Students should remember that Ba₀.₃Sr₀.₇NaP has an ML-estimated lattice thermal conductivity of 1.96 W/m·K.
Students should remember that Si1.68Mo5P1.32 has an ML-estimated lattice thermal conductivity of 11.7 W/m·K.